Values estimated by a neural network for real and hypothetical materials (not simulated directly)

ML-r²SCAN and HSE06 predicts that orthorhombic CdCuF4 [No. 36] has a highest polar longitudinal frequency of 557 cm-1. ML-DFT-r2SCAN gives monoclinic CdMg3O12Si3Sr2 [No. 11] a highest polar longitudinal frequency of 1061 cm-1. ML-DFT-r2SCAN predicts that triclinic Br2ClCr3Cs3O9 [No. 1] has a highest polar longitudinal frequency of 1011 cm-1. ML-r²SCAN and HSE06 predicts that tetragonal Cu2O24P4Sc2V3Y [No. 76] has a highest polar longitudinal frequency of 1202 cm-1. ML-r²SCAN+rVV10 and r²SCAN gives AgAlGeTe4 [I-4] a highest polar longitudinal frequency of 319 cm-1. ML-r²SCAN+rVV10 and r²SCAN gives monoclinic BeBr4Na2 [No. 4] a highest polar longitudinal frequency of 534 cm-1. ML-r²SCAN+U and HSE06 predicts that monoclinic CrCsO7V2 [No. 13] has a highest polar longitudinal frequency of 999 cm-1. ML-r²SCAN+rVV10 and PBEsol+U predicts that monoclinic CrNaSi2Te6 [No. 15] has a highest polar longitudinal frequency of 387 cm-1.